## Sc2MgSiN4 (Cmcm)
ML-r2SCAN shifted to the HSE06 gap results
real refractive index (589 nm): 2.6

## TlNb3O12Te2 (Cm)
ML-r2SCAN shifted to the HSE06 gap results
real refractive index (589 nm): 2.2

## KAgGdTaO5 (P4/nmm)
ML-r2SCAN shifted to the HSE06 gap results
real refractive index (589 nm): 2.0

## AlK3O3 (C2/m)
ML-r2SCAN shifted to the HSE06 gap results
real refractive index (589 nm): 1.6

## GdNb3P6O24 (R3)
ML-r2SCAN shifted to the HSE06 gap results
real refractive index (589 nm): 1.8

## Ag2Al4LiNaSe8 (P1)
ML-r2SCAN shifted to the HSE06 gap results
real refractive index (589 nm): 2.4

## SnRb2ICl3 (I4mm)
ML-r2SCAN+rVV10 shifted to the HSE06 gap results
real refractive index (589 nm): 2.2

## GaCa2SrNa3Sb2 (Amm2)
ML-r2SCAN+rVV10 shifted to the HSE06 gap results
real refractive index (589 nm): 3.6

## Zn4Te3Se (P-43m)
ML-r2SCAN shifted to the HSE06 gap results
real refractive index (589 nm): 2.9

## MnHfO3 (R-3)
ML-r2SCAN shifted to the HSE06 gap results
real refractive index (589 nm): 2.0

## Ag4Lu4Ra3BaS12 (P-421m)
ML-r2SCAN+rVV10 shifted to the HSE06 gap results
real refractive index (589 nm): 2.6

## Sr(OH)I (Pnma)
ML-r2SCAN shifted to the HSE06 gap results
real refractive index (589 nm): 1.9